Within ML-r2SCAN+rVV10, R-3m KLuS2(10-14) on F-43m GaSb(100) is found to have an interface dipole of -1.32 eV.

Within ML-r2SCAN+rVV10, Cmcm CsCuO(100) on Pnna GeAsSe(001) is found to have an interface dipole of -1.47 eV.

Within ML-r2SCAN+rVV10, the fluorite-type PtIn2(111)/tetragonal SnO2(100) interface is found to have an interface dipole of -1.89 eV.

Within ML-r2SCAN+rVV10, Pmc21 AlGaN2(100) [wurtzite (11-20)] on Pnma SrZnO2(001) is found to have an interface dipole of 1.27 eV.

Within ML-r2SCAN+rVV10, Fm-3m KF(100) on Cmc21 HfGeTe4(010) is found to have an interface dipole of -0.48 eV.

Within ML-r2SCAN+rVV10, P4mm BaTiO3(210) on Fm-3m NiO(100) is found to have an interface dipole of -0.56 eV.

Within ML-r2SCAN+rVV10, P-3m1 CaMg2As2(10-11) on I-42d AgAlTe2(110) is found to have an interface dipole of -1.28 eV.

Within ML-r2SCAN+rVV10, the fluorite-type PtIn2(111)/tetragonal YPO4(100) interface is found to have an interface dipole of 0.08 eV.

the defect chalcopyrite ZnIn2Se4(100)/cubic AlAs(100) interface was studied in ML-r2SCAN+rVV10, where its interface dipole equals -0.31 eV.

the rhombohedral Bi2Te3(0001)/rhombohedral Ca2AsI(10-14) interface was studied in ML-r2SCAN+rVV10, where its interface dipole equals 0.50 eV.

Within ML-r2SCAN+rVV10, the cubic LaAlO3(110)/orthorhombic Ge2ON2(110) interface is found to have an interface dipole of -0.60 eV.

Within ML-r2SCAN+rVV10, the orthorhombic AlInN2(010) [wurtzite (10-10)]/InSe(0001) (P6_3/mmc) interface is found to have an interface dipole of 0.25 eV.

the rhombohedral CaMgC2O6(10-14)/hexagonal Si3N4(0001) interface was studied in ML-r2SCAN+rVV10, where its interface dipole equals -1.59 eV.

Within ML-r2SCAN+rVV10, the rhombohedral Ni3Se2(10-11)/orthorhombic LaOS(110) interface, lattice match 2 is found to have an interface dipole of 1.43 eV.

the rhombohedral Bi2Te3(0001)/defect chalcopyrite ZnIn2Te4(001) interface, lattice match 2 was studied in ML-r2SCAN+rVV10, where its interface dipole equals -0.36 eV.

the L12 NbIr3(100)/tetragonal AgTcO4(001) interface was studied in ML-r2SCAN+rVV10, where its interface dipole equals -0.55 eV.